# A fitted model's guesses for known or invented materials

the LaGaO3/Sr0.5Pb0.5Sn0.5Ti0.5O3 interface, coherently strained to (001)-oriented GdScO3 was studied in an ML model of a dielectric-dependent hybrid with spin–orbit coupling (remark: this method failed a lab check), where its electron barrier from the first layer into the second equals -1.00 eV.
Within an ML model of a dielectric-dependent hybrid with spin–orbit coupling, BiScO3/SrTiO3 on K0.5Na0.5TaO3(001) (remark: this method failed a lab check) is found to have an electron barrier from the first layer into the second of -0.73 eV.
Within an ML model of a dielectric-dependent hybrid with spin–orbit coupling, BaZrO3/Sr0.5Ca0.5Zr0.75Ti0.25O3 on SrTiO3(001) (remark: this method failed a lab check) is found to have an electron barrier from the first layer into the second of -0.28 eV.
the β-Al0.25In0.25Ga1.5O3/β-In0.25Ga1.75O3 interface, coherently strained to (010)-oriented β-AlIn0.5Ga0.5O3 was studied in an ML model of a dielectric-dependent hybrid with spin–orbit coupling (remark: this method failed a lab check), where its electron barrier from the first layer into the second equals -0.21 eV.